Surrogate-model predictions

P63/mmc WSe2(0001) on P-3m1 Pd3P2S8(0001)
functional: ML-estimated r2SCAN+rVV10
work of separation: 0.16 J/m²

cubic YbIn(100)/tetragonal LaSF(001) stack
functional: ML-estimated r2SCAN+rVV10
remark: this method failed a lab check: work of separation
work of separation: 1.17 J/m²

P6/mmm NdGa2(0001) on R-3c Ga2O3(0001)
functional: ML-estimated r2SCAN+rVV10
remark: this method failed a lab check: work of separation
work of separation: 2.5 J/m²

Rh(111)/Al-terminated AlB2(0001)
functional: ML-estimated r2SCAN+rVV10
remark: this method has passed no lab check, and failed one on pairs that react
work of separation: 5.14 J/m²

orthorhombic TiB(001)/rhombohedral CuGaO2(01-12) stack
functional: ML-estimated r2SCAN+rVV10
remark: this method failed a lab check: work of separation
work of separation: 3.13 J/m²

P42/mnm CoGa3(001) on I4/mmm WSi2(001)
functional: ML-estimated r2SCAN+rVV10
work of separation: 3.35 J/m²

cubic TiW(100) [bcc (100)]/cubic NaI(100) stack
functional: ML-estimated r2SCAN+rVV10
remark: this method failed a lab check: work of separation
work of separation: 0.66 J/m²

rhombohedral RbLaS2(0001)/trigonal MgCl2(0001) stack
functional: ML-estimated r2SCAN+rVV10
work of separation: 0.14 J/m²

tetragonal TaNi2(001)/cubic PbTe(100) stack
functional: ML-estimated r2SCAN+rVV10
remark: this method failed a lab check: work of separation
work of separation: 2.18 J/m²

I-42d MgGeP2(100) on Fdd2 TiP2S6(100)
functional: ML-estimated r2SCAN+rVV10
work of separation: 0.58 J/m²

cubic LaMg2(100)/cubic ZrN(100) stack
functional: ML-estimated r2SCAN+rVV10
work of separation: 1.8 J/m²

cubic Li(100)/orthorhombic CoAsS(100) stack
functional: ML-estimated r2SCAN+rVV10
remark: this method failed a lab check: work of separation
work of separation: 1.92 J/m²